# A fitted model's guesses for real and hypothetical materials (not calculations)

ML-r²SCAN run on AgZnBS3 (space group Cc) finished: effective mass of electrons = 0.53 m_0
ML-HSE06 run on YAgSe2 (space group P212121), silver-site scandium (remark: further charges may be stable) finished: (+1/0) defect level above the top of the valence band = 1.76 eV
ML-r²SCAN run on Mn2Ag6S (space group P4/mmm) finished: ΔEf = -0.13 eV per atom
ML-r²SCAN run on NiCr2S4 (space group C2/m), (20-1) surface, from the bulk band edges finished: ionization potential = 5.67 eV
ML-r²SCAN+rVV10 run on SrCa2Sb2 (space group P-3m1), (10-10) surface, from the bulk band edges finished: ionization potential = 3.20 eV
ML-r²SCAN+rVV10 run on GaSnSe3 (space group R-3m) finished: ΔEf = -0.47 eV per atom
ML-r²SCAN run on Ta2NbSi6 (space group P4mm), (001) surface finished: surface formation energy = 2.16 J/m²
ML-r²SCAN with HSE06 band edges run on Ag2CdZn3Ga2S8 (space group P1), Li on Zn's site (remark: further charges may be stable) finished: (0/-1) defect level above the top of the valence band = 0.28 eV
ML-r²SCAN run on BaBiNbO5 (space group Pbca) finished: shear modulus = 27.8 GPa
ML-r²SCAN+rVV10 run on Na3BaBiO (space group Cmcm), (001) surface finished: surface formation energy = 0.56 J/m²
ML-r²SCAN run on Zn2GeSiN4 (space group I-4) finished: effective mass of electrons = 0.276 m_0
ML-r²SCAN on a learned potential's paths run on BaPtN (space group P42/mmc), Pt_i migration, path: the easiest finished: migration energy = 0.71 eV
ML-r²SCAN+rVV10 run on Pt3Sn(111) on a rhombohedral trifluoride-type aluminum fluoride (01−12) substrate (remark: this method failed a lab check) finished: work of separation = 0.34 J/m²
ML-r²SCAN run on Na2Zn2O3 (space group C2) (remark: without LO-TO splitting) finished: highest phonon wavenumber at q = 0 (without LO–TO splitting) = 577 cm⁻¹
ML-r²SCAN run on Sr3ScTiO6 (space group R-3c), for T = 300 K finished: lattice thermal conductivity without isotope scattering = 5.4 W/m·K
ML-r²SCAN+rVV10 run on Ga(010) on Nb2O5(111) (B-type pentoxide structure) (remark: this method failed a lab check) finished: work of separation = 0.76 J/m²
ML-r²SCAN+U+rVV10 run on Cs3CoCl5 (space group I4/mcm) (remark: without LO-TO splitting) finished: highest phonon wavenumber at q = 0 (without LO–TO splitting) = 317 cm⁻¹
ML-r²SCAN run on Zr4IrPd (space group P4/mcc), (221) surface finished: work function = 3.74 eV
an ML model of a learned potential run on amorphous As46Sc24Ti16Mg14 oxynitride with 23% N finished: volumetric mass density = 4.03 g cm⁻³
ML-r²SCAN+rVV10 run on melt-quenched amorphous Ge7Sb38Se55 (remark: a learned potential made the glass) finished: Young's modulus (Y) = 19.7 GPa
ML-HSE06 run on CsNaHfBr6 (space group P-31c), sodium-on-cesium antisite defect (remark: further charges may be stable) finished: (+1/0) defect level above the top of the valence band = 0.78 eV
ML-r²SCAN run on W15Tc (space group Pm-3m) finished: bulk modulus B0 = 323 GPa
ML-r²SCAN+rVV10 run on TaTiS3 (2L) (remark: this method failed a lab check) finished: work of separation = 0.370 J/m²
ML-r²SCAN+rVV10 run on PdRhTe4 (space group P2/m), (001) surface finished: work function = 5.09 eV